ML-r²SCAN with HSE06 band edges predicts that a ZrTe$_3$/diamond(110) Schottky junction (remark: this method failed a lab check) has an electron barrier of 3.77 eV.
an ML model of a dielectric-dependent hybrid with spin–orbit coupling gives La0.5Bi0.5LuO3/KTaO3 on LaInO3(001) (remark: this method failed a lab check) a hole barrier from the first layer into the second of 0.77 eV.